Machine-learning estimates, not calculations

According to surrogate HSE06, an Ag–P defect pair (Ag<sub>Cd</sub>–P<sub>Te</sub>) in sphalerite-type CdTe (remark: shallow levels aren't counted) has a transition level ε(−1/−2) measured from the VBM of 0.59 eV.
At the ML-HSE06 level, a W–Cr defect pair (W<sub>Hf</sub>–Cr<sub>i</sub>) in m-HfO<sub>2</sub> (remark: shallow levels aren't counted) shows a transition level ε(−2/−3) measured from the VBM of 5.44 eV.
According to ML-predicted HSE06, a substitutional Ge impurity at the La site paired with a vanadium interstitial defect in A-La<sub>2</sub>O<sub>3</sub> (remark: shallow levels aren't counted) has a transition level ε(+2/+1) measured from the VBM of 3.15 eV.
At the ML-predicted HSE06 level, interstitial F next to interstitial Ga in wurtzite GaN (P63mc) (remark: shallow levels aren't counted) shows a transition level ε(+2/0) measured from the VBM of 2.57 eV.
According to surrogate HSE06, a Ge–Sn defect pair (Ge<sub>Zr</sub>–Sn<sub>Zr</sub>) in baddeleyite (ZrO<sub>2</sub>) (remark: shallow levels aren't counted) has a transition level ε(−2/−4) measured from the VBM of 4.46 eV.
At the surrogate HSE06 level, a P–Li defect pair (P<sub>O</sub>–Li<sub>i</sub>) in B4 ZnO (remark: shallow levels aren't counted) shows a transition level ε(+2/+1) measured from the VBM of 0.66 eV.
According to estimated HSE06, a Mg–O defect pair (Mg<sub>Si</sub>–O<sub>Si</sub>) in 4H-SiC (remark: shallow levels aren't counted) has a transition level ε(−1/−2) measured from the VBM of 2.18 eV.
According to ML-HSE06, a Si–Cl defect pair (Si<sub>W</sub>–Cl<sub>i</sub>) in 2H-WSe<sub>2</sub> (remark: shallow levels aren't counted) has an acceptor ionization energy (0/−1) of 0.28 eV.
According to ML-HSE06, a B–Cl defect pair (B<sub>N</sub>–Cl<sub>N</sub>) in h-BN (remark: shallow levels aren't counted) has an acceptor ionization energy (0/−1) of 4.96 eV.
At the ML-predicted HSE06 level, a Sc–Y defect pair (Sc<sub>Ge</sub>–Y<sub>Ge</sub>) in α-quartz GeO<sub>2</sub> (P3<sub>1</sub>21) (remark: shallow levels aren't counted) shows a transition level ε(+1/0) measured from the VBM of 1.62 eV.
At the surrogate HSE06 level, a Fe–Hf defect pair (Fe<sub>Mg</sub>–Hf<sub>Mg</sub>) in rock-salt MgO (remark: shallow levels aren't counted) shows a transition level ε(+2/+1) measured from the VBM of 4.95 eV.
At the ML-estimated HSE06 level, B on C's site next to Se on C's site in C (Fd-3m) (remark: shallow levels aren't counted) shows an acceptor ionization energy (0/−1) of 4.64 eV.
According to ML-HSE06, a Be–Na defect pair (Be<sub>Al</sub>–Na<sub>i</sub>) in sapphire (Al<sub>2</sub>O<sub>3</sub>) (remark: shallow levels aren't counted) has a transition level ε(0/−2) measured from the VBM of 8.09 eV.
According to ML-estimated HSE06, B on Si's site next to interstitial Fe in zinc-blende SiGe (F-43m) (an ordered alloy) (remark: shallow levels aren't counted) has an acceptor ionization energy (0/−1) of 0.94 eV.
According to ML-estimated HSE06, a vacancy–Cr defect pair (V<sub>O</sub>–Cr<sub>i</sub>) in ceria (CeO<sub>2</sub>) (remark: shallow levels aren't counted) has a transition level ε(+6/+5) measured from the VBM of 1.13 eV.
According to estimated HSE06, a Hf–Si defect pair (Hf<sub>Be</sub>–Si<sub>Be</sub>) in bromellite (BeO) (remark: shallow levels aren't counted) has a transition level ε(+4/+2) measured from the VBM of 4.61 eV.
According to ML-estimated HSE06, a Si–Te defect pair (Si<sub>Sr</sub>–Te<sub>O</sub>) in antiferrodistortive SrTiO<sub>3</sub> (remark: shallow levels aren't counted) has a transition level ε(+4/+2) measured from the VBM of 1.49 eV.
According to surrogate HSE06, P on Si's site next to Sc on Si's site in alpha-quartz SiO2 (P3221) (remark: shallow levels aren't counted) has a transition level ε(+1/0) measured from the VBM of 0.57 eV.
According to ML-HSE06, a Hf–In defect pair (Hf<sub>In</sub>–In<sub>P</sub>) in zinc-blende InP (F-43m) (remark: shallow levels aren't counted) has an acceptor ionization energy (0/−1) of 0.86 eV.
At the estimated HSE06 level, As on N's site next to S on N's site in wurtzite AlN (P63mc) (remark: shallow levels aren't counted) shows a transition level ε(+3/+2) measured from the VBM of 0.33 eV.
According to ML-estimated HSE06, a Ge–Mn defect pair (Ge<sub>Ga</sub>–Mn<sub>i</sub>) in CuAu-I ordered In<sub>0.5</sub>Ga<sub>0.5</sub>As (P-4m2) (ordered mixed crystal) (remark: shallow levels aren't counted) has a transition level ε(+2/+1) measured from the VBM of 0.21 eV.
At the ML-estimated HSE06 level, a F–Fe defect pair (F<sub>S</sub>–Fe<sub>W</sub>) in 2H-WS<sub>2</sub> (P6<sub>3</sub>/mmc) (remark: shallow levels aren't counted) shows a transition level ε(+1/−1) measured from the VBM of 0.29 eV.
According to surrogate HSE06, Ca on Si's site next to interstitial Be in diamond cubic Si (Fd-3m) (remark: shallow levels aren't counted) has a transition level ε(+1/0) measured from the VBM of 0.24 eV.
At the ML-HSE06 level, a S–W defect pair (S<sub>O</sub>–W<sub>Si</sub>) in zircon-type HfSiO<sub>4</sub> (remark: shallow levels aren't counted) shows a transition level ε(+1/0) measured from the VBM of 4.12 eV.
At the estimated HSE06 level, an Ag–Ti defect pair (Ag<sub>In</sub>–Ti<sub>Ga</sub>) in InGaZnO<sub>4</sub> (P2/m) (ordered mixed crystal) (remark: shallow levels aren't counted) shows an acceptor ionization energy (0/−1) of 1.09 eV.
At the ML-predicted HSE06 level, Re on In's site next to a vacancy of O in bixbyite In2O3 (Ia-3) (remark: shallow levels aren't counted) shows a transition level ε(+2/+1) measured from the VBM of 2.23 eV.
According to ML-estimated HSE06, a Fe–Ti defect pair (Fe<sub>Y</sub>–Ti<sub>Y</sub>) in cubic Y<sub>2</sub>O<sub>3</sub> (remark: shallow levels aren't counted) has an acceptor ionization energy (0/−1) of 4.01 eV.
At the ML-predicted HSE06 level, B on Ga's site next to Be on Ga's site in β-Ga2O3 (C2/m) (remark: shallow levels aren't counted) shows a transition level ε(+2/+1) measured from the VBM of 0.41 eV.